Source of all values: a machine-learned model estimating the named method's output, not calculations or measurements. Some random noise has been added.

For the interface between Ti(0001) and rutile-type ZnF2(100) containing B impurities at 1.4e15 cm⁻² (remark: this method has passed no lab check, and failed one on pairs that react), we find the estimated r2SCAN+rVV10 relaxed separation work to be 1.1 J/m².
The predicted defect-pair binding energy (all species neutral, positive for attraction) for substitutional In on the Si site immediately neighbouring substitutional Na on the Ge site in SiGe, ordered as zinc blende (the real alloy is random), using estimated HSE06, is 0.6 eV.
Q: What is the estimated r2SCAN segregation energy (final minus initial energy as the dopant leaves the semiconductor interior for the best interface site) for interstitial C placed at the amorphous Ga2O3-on-Si(001) interface (remark: an idealized interface; a learned potential made the glass)? A: -0.7 eV.
For the dopant segregation energy (best interface site relative to the semiconductor interior, negative if the interface is preferred) of Te occupying one Si site at the plane of contact between HfOs and Si(110) (remark: an idealized interface), estimated r2SCAN yields -1.6 eV.
The estimated HSE06 result for the neutral-pair binding energy of the first-neighbour pair formed by the Mo_i defect and interstitial Pt in CaF2 (Fm-3m) is 1.33 eV.
For Cu(111) in contact with MgF2(100) (rutile structure) across an interface containing 4.8e14 atoms/cm² of S (remark: not checked against measurements), the estimated r2SCAN separation energy per unit area (after relaxation, impurity kept on the side that minimizes the energy) is about 0.20 J/m2.
When As at a site normally held by Si sitting between the Yb (fcc) film and the Si(110) surface (remark: an idealized interface) is treated with estimated r2SCAN, the interfacial segregation energy is -1.1 eV.
Property: binding energy (energy released when two neutral defects form a neutral pair); system: Hf at an interstitial site adjacent to one Sc atom in place of a host Hf atom in monoclinic HfO2; estimated HSE06 value: about 5.4 eV.
The predicted interface segregation energy (referenced to the dopant inside the semiconductor, negative if the best interface site attracts it) for Zn occupying one Si site located at the SiGe(110)/ScRh (relaxed from COD 2310892) boundary (remark: an idealized interface), using estimated r2SCAN, is -1.0 eV.
Applied to the Zn_Si substitutional defect at the SiGe(110) face beneath a layer of TiSi2 (remark: an idealized interface), estimated r2SCAN gives the interface segregation energy (referenced to the dopant inside the semiconductor, negative if the best interface site attracts it) as -0.7 eV.
Modelling the Bi(0001)/V-ended aluminium diboride-type VB2(0001) junction incorporating 5.7 atoms of Mn per square nanometre (remark: not checked against measurements) with estimated r2SCAN, one finds that the interfacial work of separation (both surfaces relaxed, impurity retained by the one that binds it more strongly) is about 2.3 J/m2.
For the neutral complex binding energy for a single N interstitial in the first coordination shell of Pt substituting for Ge in Ge, the estimated HSE06 value is 1.5 eV.
For a system consisting of Ag(111) bonded to Ta3N5(110) (pseudobrookite structure) with N at 0.38 monolayer coverage in between (remark: this method failed its lab check), the estimated r2SCAN+rVV10 relaxed film-substrate work of separation is 0.6 J/m2.
